Rough figures, taken from calculations and perturbed at random

approximate HSE06 predicts that the Ta-on-W substitution as a nearest neighbour of the H interstitial in 2H-WSe2 has a binding energy (positive if they attract) (Fermi level at the conduction band's bottom) of 0.36 eV.